Compound, Symmetry, System, Functional, Surface energy σ [J m⁻²]
orthorhombic Ca3RhN3 (001), "Amm2, orthorhombic", -, ML-DFT-r2SCAN, 0.78
monoclinic C2H5NS (110), "P21/c, monoclinic", -, ML-r2SCAN+rVV10, 0.15
KC2PO4N4H6, Fdd2, (100) surface, ML-DFT-r2SCAN, 0.28
NaCo3Ru4O12, Im-3, (310) surface, ML-DFT-r2SCAN, 1.56